NaSbO3/LaScO3 on GdBiO3(001) was studied in an ML model of a dielectric-dependent hybrid + SOC (remark: this method failed a lab check), where its barrier height for electrons going from NaSbO3 to LaScO3 equals 3.88 eV. Within ML-r2SCAN, the (10-10) surface of TaIr3B4 [P63/m] is found to have a surface energy γ of 2.21 J/m2. rhombohedral intermetallic Li2LaGa4(01-15) [R-3m] was studied in ML-r2SCAN, where its WF equals 3.53 eV. Within ML-r2SCAN with HSE06's shift, amorphous S26Sb38Se20Te16 (remark: a learned potential made the glass; this method failed a lab check) is found to have a predicted optical band gap Eg from the Tauc plot of 1.23 eV. trigonal cobalt iron oxide (Co6Fe2O9) [P-31m] was studied in ML-r2SCAN+U, where its E_form equals -1.35 eV atom⁻¹. Within ML-r2SCAN, NdLaSi2 [Cmcm] (remark: 4f levels left out) is found to have a predicted energy gap of 0.00 eV. Within ML-r2SCAN, cubic Ge2As4PdS10O2 [Fd-3m] (temperature: 300) is found to have an isotopically pure average lattice thermal conductivity at 300 K (r2SCAN, BTE) of 0.84 W/mK. a film of Hf2Si on AlN(0001) was studied in ML-r2SCAN, where its areal energy density of the interface equals 2.02 J/m2. orthorhombic sodium lithium vanadium chloride (Na4LiVCl8) [Cmmm] was studied in ML-r2SCAN+U+rVV10, where its electron effective mass equals 24.2 m_e. Within ML-HSE06, triclinic C18H14MnN8O4 [P-1] is found to have a predicted energy gap of 2.80 eV. Within ML-r2SCAN+rVV10, cubic intermetallic ScGa3Zn(110) [Pm-3m] is found to have a WF of 4.20 eV. Within ML-r2SCAN+rVV10, bilayer ScBr3 (remark: this method failed a lab check) is found to have a work of separation of 0.179 J/m2. LiSc2S3 [P-3m1] was studied in ML-r2SCAN, where its intrinsic resistivity at 300 K equals 53 μΩ·cm. Within ML-PBEsol, tetragonal gadolinium palladium phosphide (GdPd2P2) [I4/mmm] is found to have an intrinsic resistivity at 300 K of 23.6 μΩ·cm. triclinic barium bismuth sulfide (Ba6Bi5S17) [P1] was studied in ML-HSE06, where its predicted energy gap equals 1.11 eV. Within ML-r2SCAN+U, orthorhombic lithium magnesium vanadium oxide (LiMgV8O20) [Amm2] is found to have an electron effective mass of 6.2 m_e.